Ga2Pd2O7 in No. 227, at a temperature of 300 K by ML-DFT-r2SCAN -> monoisotopic lattice thermal conductivity 6.6 W/(m K)
Ba4PdRuO8 in No. 65, at a temperature of 300 K by ML-r2SCAN+U -> monoisotopic lattice thermal conductivity 3.8 W/(m K)